{"formula": "Zn(0001) on MgAl2O4(001) (spinel structure)", "xc": "ML-r2SCAN+rVV10", "interfacial distance [Å]": 2.83}